Machine-learning estimates, not calculations

## Sr4P2O(101) (I4/mmm) with a LiNbO3(11-20) (R3c) overlayer
ML-r2SCAN+rVV10 results
work of separation: 1.19 J/m²

## NbAs(103) (I4_1md) with a Ta2Ni(211) (I4/mcm) overlayer
ML-r2SCAN+rVV10 results
work of separation: 3.72 J/m²